Learned estimates of DFT results for materials that may not exist (not first-principles results).

With ML-r²SCAN, we obtain for Ba2AgSn2 (C2/m, No. 12) a bare plasma frequency ωpl of 2.1 eV.

Calculations on the (0001) surface of In2Se3 (R-3m) with an ML model of the study of adsorption in HSE06+D4 (starting from r²SCAN's structures) yield a H* adsorption energy ΔE_ads (hybrid DFT, HSE06+D4) of 0.8 eV.

With ML-r²SCAN+rVV10, we obtain for glassy Hf9Mo66Ta25 (1.929 g/cc) (remark: a learned potential made the glass) a formation energy of 0.3 eV atom⁻¹.

Calculations on a lithium-on-cadmium substitution (LiCd) in Mg2ZnCd9S12 (P-4, No. 81) with ML-r²SCAN+rVV10 with HSE06 band edges (remark: further charges may be stable) yield a (0/-1) charge transition level above the VBM of 0.4 eV.

Calculations on AlSb(100) grown on Al4CO4(110) with ML-r²SCAN+rVV10 (remark: this method failed a lab check) yield a work of interfacial separation of 1.1 J/m^2.

Calculations on CoNiCu3 (R-3m) with ML-r²SCAN yield an E_form of 0.1 eV atom⁻¹.

Calculations on Te2PtO6 (Pnnm, No. 58) with ML-r²SCAN yield a predicted Eg of 1.6 eV.

Calculations on a neutral S vacancy in BaHfS3 (Pnma) (S-rich) with ML-r²SCAN+rVV10 yield a formation energy of 3.7 eV.